Machine-learning estimates, not calculations

Task: estimate the ML-estimated r²SCAN+rVV10 result for Ibam SiS2 (110) covered by Fddd TiSi2 (010) (remark: this method failed a lab check: work of separation).
Answer: interfacial work of separation 0.5 J/m2

Q: What does ML-estimated r²SCAN+rVV10 give for Ga(010) on Mo-ended Mo3Si(001) (A15 structure) (remark: this method has passed no lab check, and failed one on pairs that react)?
A: The interfacial work of separation is 3.61 J/m2.

Q: What does ML-estimated r²SCAN+rVV10 give for Cmcm CrB (010) covered by P2_13 CoSi (110)?
A: The interfacial work of separation is 3.99 J/m2.

Q: What does ML-estimated r²SCAN+rVV10 give for Fm-3m NdTe(100) on P63/mmc Ti(0001)?
A: The interfacial work of separation is 2.06 J/m2.

Task: estimate the ML-estimated r²SCAN+rVV10 result for P4/mmm TiAl(001) on Cmcm Pd3S(001).
Answer: interfacial work of separation 4.48 J/m2

Task: estimate the ML-estimated r²SCAN+rVV10 result for F-43m BN (111)B covered by Pm-3m VIr3 (111) (remark: this method failed a lab check: work of separation).
Answer: interfacial work of separation 3.14 J/m2

Task: estimate the ML-estimated r²SCAN+rVV10 result for P6_3/mmc Ti3Al (0001) covered by Pm-3m LaCd (110).
Answer: interfacial work of separation 2.52 J/m2

Q: What does ML-estimated r²SCAN+rVV10 give for R-3c AlF3 (11-20) covered by Fm-3m Pt (100) (remark: this method failed a lab check: work of separation)?
A: The interfacial work of separation is 0.35 J/m2.

Q: What does ML-estimated r²SCAN+rVV10 give for P-3m1 SrZn2As2 (0001) covered by Fm-3m PbF2 (111)?
A: The interfacial work of separation is 0.93 J/m2.

Task: estimate the ML-estimated r²SCAN+rVV10 result for Cu(111) on TiSi2(111) (C49 structure) (remark: this method has passed no lab check, and failed one on pairs that react).
Answer: interfacial work of separation 2.9 J/m2

Task: estimate the ML-estimated r²SCAN+rVV10 result for Cmmm Nb5B6(010) on I41md NbP(103).
Answer: interfacial work of separation 4.54 J/m2

Task: estimate the ML-estimated r²SCAN+rVV10 result for P6_3/mmc NiSb (10-10) covered by I4/mmm Gd2BiO2 (001).
Answer: interfacial work of separation 2.22 J/m2

Q: What does ML-estimated r²SCAN+rVV10 give for Al (001) deposited on AlN (10−10) (wurtzite type) (remark: this method failed its lab check)?
A: The interfacial work of separation is 2.15 J/m2.

Q: What does ML-estimated r²SCAN+rVV10 give for CuZn (110) deposited on C (0001) (graphite structure) (remark: this method failed its lab check)?
A: The interfacial work of separation is 0.36 J/m2.

Task: estimate the ML-estimated r²SCAN+rVV10 result for P-6m2 MoP (10-10) covered by I4/mcm Hf2Ge (101).
Answer: interfacial work of separation 3.13 J/m2

Q: What does ML-estimated r²SCAN+rVV10 give for Fm-3m CeO2 (110) covered by R-3m RbDyO2 (10-14)?
A: The interfacial work of separation is 1.34 J/m2.